Properties predicted by machine learning for materials that may not exist

* Hf4Ta6Pd2C3N3 [Cmcm]: ML-r²SCAN E_form -1.05 eV per atom
* Sc3Ti2N4 [C2/m]: ML-r²SCAN E_form -1.88 eV per atom
* TaNi9Sb2 [Pmmn]: ML-r²SCAN E_form -0.16 eV per atom
* Cu3Ge4O10(OH)2 [C2/c]: ML-r2SCAN+U+rVV10 E_form -1.44 eV per atom
* NaMo3O4(PO4)3 [P-1]: ML-r2SCAN+U E_form -2.25 eV per atom
* Ba8AgAu2 [C2/m]: ML-r²SCAN E_form -0.32 eV per atom
* GaYBN3 [Pmm2]: ML-r²SCAN E_form -1.15 eV per atom
* Ca3FePt8 [R3m]: ML-r²SCAN E_form -0.77 eV per atom
* SrTiGeO5 [C2/c]: ML-r²SCAN E_form -2.88 eV per atom
* Cs4Ca2Al14Pb [C2/m]: ML-r²SCAN E_form -0.14 eV per atom
* Ti16GeCu31 [C2]: ML-r²SCAN E_form -0.12 eV per atom
* CoLuO3 [C2/m]: ML-r²SCAN E_form -2.48 eV per atom
* Zr4CSb2N [P-3m1]: ML-r²SCAN E_form -1.05 eV per atom
* Mg3Sc4Sn3Se12 [P2]: ML-r²SCAN E_form -1.40 eV per atom
* Ba4In5Te5 [C2]: ML-r2SCAN+D4 E_form -1.16 eV per atom
* Ag5Au5In [P-1]: ML-r²SCAN E_form -0.07 eV per atom